# Learned estimates of DFT results for known or invented materials (not calculations)

Ba3MoN4 (Pbca)
functional: ML-DFT-r2SCAN
valence-band hole effective mass: 7 m_e

Lu5GaS9 (P-1), interstitial iridium atom (Ir_i), at the chemical potential limit most favorable to the defect
functional: ML-r²SCAN with HSE06 band edges
remark: further charges may be stable
defect formation enthalpy with the Fermi energy at midgap: 2.4 eV

Y4Ni3ZrO14 (Pmna)
functional: ML-r²SCAN+U
effective mass of electrons: 1.0 m_e

amorphous Al33Ge28Sr26Zr13 oxide
functional: ML-r²SCAN with HSE06's shift
remark: a learned potential made the glass; this method failed a lab check
estimated Tauc gap energy ET: 5.2 eV